Estimated by a model fitted to DFT

When diffusion of the As_{Zn}-V_{Zn} complex in Te1 Zn1 (q = -2) is calculated with surrogate HSE06, the migration barrier is 1.73 eV.

When W interstitial migration in bixbyite Sc2O3 in Ia-3, No. 206 (q = +2) is calculated with surrogate r2SCAN, the migration barrier is 2.31 eV.

We ran ML-HSE06 on the Zn_{Sn}-Y_{Sn} associate in tetragonal SnO (remark: shallow levels aren't counted) and found that its trap depth Ec − Et (−/0) is 0.35 eV.

We ran estimated HSE06 on the Si_{Ce}-Ce_{O} associate in ceria (CeO2) in Fm-3m, No. 225 (remark: shallow levels aren't counted) and found that its trap depth Ec − Et (3+/5+) is 1.37 eV.

When Si on Ga's site next to interstitial vanadium (V, which isn't a vacancy) in zinc-blende GaAs in F-43m is calculated with surrogate HSE06 (remark: shallow levels aren't counted), the trap level Et − Ev (0/+) is 1.22 eV.

We ran ML-HSE06 on Zr interstitial migration in Cd1 Te1 (q = +1) and found that its migration barrier is 1.1 eV.

When the Cl_{i}-Zn_{Si} associate in Si is calculated with ML-predicted HSE06, the binding energy Eb (isolated defects minus complex) for Zn_{Si}^0 + Cl_{i}^+ → (Zn_{Si}–Cl_{i})^+ is 1.24 eV.

We ran ML-predicted HSE06 on Be on Ti's site next to W on Ti's site in rutile TiO2 in P42/mnm and found that its binding energy Eb (isolated defects minus complex) for neutral pair from neutral constituents is 4.93 eV.

When diffusion of the Fe_{Si}-V_{Si} complex in 4H-SiC in P63mc, No. 186 (q = -1) is calculated with ML-estimated r2SCAN, the migration barrier is 3.58 eV.

When the Re_{Ga}-Be_{Ga} associate in Ga1 N1 is calculated with ML-estimated HSE06, the binding energy Eb (isolated defects minus complex) for neutral pair from neutral constituents is 2.75 eV.

When the Ga_{W}-B_{W} associate in 2H-WSe2 is calculated with ML-predicted HSE06 (remark: shallow levels aren't counted), the trap level Et − Ev (2−/−) is 0.63 eV.

We ran surrogate HSE06 on the Ni_{Sn}-Ca_{Sn} associate in cassiterite (SnO2) (remark: shallow levels aren't counted) and found that its trap level Et − Ev (−/0) is 1.05 eV.

We ran ML-r2SCAN on diffusion of the Ga_{N}-V_{N} complex in rock salt ZrN in Fm-3m, No. 225 and found that its migration barrier is 3.84 eV.

We ran ML-predicted HSE06 on the Nb_{Zn}-Na_{Zn} associate in O1 Zn1 (remark: shallow levels aren't counted) and found that its trap level Et − Ev (0/+) is 2.49 eV.

We ran estimated HSE06 on the Ta_{Si}-Si_{O} associate in hafnon (HfSiO4) and found that its binding energy Eb (isolated defects minus complex) for Si_{O}^6+ + Ta_{Si}^+ → (Si_{O}–Ta_{Si})^7+ is -0.98 eV.

When Ga on P's site next to O on P's site in zinc-blende InP in F-43m is calculated with estimated HSE06 (remark: shallow levels aren't counted), the trap level Et − Ev (+/2+) is 0.25 eV.

When the F_{O}-Ba_{Si} associate in α-quartz SiO2 is calculated with surrogate HSE06 (remark: shallow levels aren't counted), the trap level Et − Ev (3−/−) is 7.31 eV.

We ran ML-HSE06 on the K_{i}-V_{Al} associate in alpha-Al2O3 (remark: shallow levels aren't counted) and found that its trap level Et − Ev (2−/−) is 1.71 eV.

When Pt interstitial migration in rutile GeO2 in P42/mnm, No. 136 (q = +2) is calculated with estimated HSE06, the migration barrier is 1.31 eV.

When the N_{i}-Se_{O} associate in cubic In2O3 is calculated with estimated HSE06 (remark: shallow levels aren't counted), the trap level Et − Ev (+/3+) is 1.29 eV.

When Fe migration by the interstitial mechanism in HfO2 in P21/c (monoclinic, charge +2) is calculated with surrogate r2SCAN, the migration barrier is 3.47 eV.

We ran estimated HSE06 on the Fe_{Si}-C_{N} associate in beta-Si3N4 and found that its binding energy Eb (isolated defects minus complex) for C_{N}^+ + Fe_{Si}^0 → (C_{N}–Fe_{Si})^+ is 0.85 eV.

When Mg migration by the interstitial mechanism in ZrO2 in P42/nmc (tetragonal, charge +2) is calculated with ML-predicted r2SCAN, the migration barrier is 2.12 eV.

We ran estimated HSE06 on the K_{i}-Hf_{Ga} associate in β-Ga2O3 in C2/m, No. 12 and found that its binding energy Eb (isolated defects minus complex) for neutral pair from neutral constituents is -0.34 eV.

We ran surrogate HSE06 on Cl on Ge's site next to Ga on Ge's site in diamond-cubic Ge in Fd-3m and found that its binding energy Eb (isolated defects minus complex) for Cl_{Ge}^+ + Ga_{Ge}^- → (Cl_{Ge}–Ga_{Ge})^0 is 1.03 eV.

We ran ML-HSE06 on Pt interstitial migration in zinc blende ZnS in F-43m, No. 216 (q = +1) and found that its migration barrier is 0.56 eV.

We ran ML-estimated HSE06 on the O_{C}-Bi_{C} associate in diamond (C) (remark: shallow levels aren't counted) and found that its trap level Et − Ev (−/0) is 3.47 eV.

When the Ga_{Zr}-Fe_{Zr} associate in ordered Hf0.5Zr0.5O2 in Pc, No. 7 (ordered alloy structure) is calculated with ML-HSE06 (remark: shallow levels aren't counted), the trap level Et − Ev (0/+) is 0.86 eV.

When Sn interstitial migration in Ga1 P1 (q = +4) is calculated with ML-r2SCAN, the migration barrier is 1.83 eV.

When the La_{Sr}-Cl_{O} associate in tetragonal SrTiO3 in I4/mcm, No. 140 is calculated with estimated HSE06, the binding energy Eb (isolated defects minus complex) for Cl_{O}^+ + La_{Sr}^+ → (Cl_{O}–La_{Sr})^2+ is -0.23 eV.

We ran surrogate HSE06 on the La_{B}-C_{B} associate in zinc blende BN and found that its binding energy Eb (isolated defects minus complex) for C_{B}^+ + La_{B}^+ → (C_{B}–La_{B})^2+ is 0.12 eV.

We ran ML-r2SCAN on Ca interstitial migration in orthorhombic YF3 in Pnma, No. 62 (q = +2) and found that its migration barrier is 1.59 eV.